| Formula | Space group | System | Method | Result |
|---|---|---|---|---|
| LiErGe | P-62m | (20-21) surface | ML-r2SCAN | surface energy σ 1.28 J m-2 |
| yttrium gallium borate | #155 | (31-42)-oriented surface, from the bulk band edges | ML-HSE06 | ionization energy 8.43 eV |
| lead diselenide | #143 | - | ML-r2SCAN | bare plasma frequency ω_pl 0.77 eV |
| MgZr3CN3 | I4/mmm | - | ML-r2SCAN | G 180 GPa |
| Ba2LuTaS6 | #225 | - | ML-r2SCAN+U | G 41.5 GPa |
| SrCoGa4 | #148 | - | ML-r2SCAN | compression modulus 67 GPa |
| lithium niobate | #161 | - | ML-r2SCAN | m_e* 1.99 m_e |
| ZrNiSb | #139 | - | ML-r2SCAN | compression modulus 132 GPa |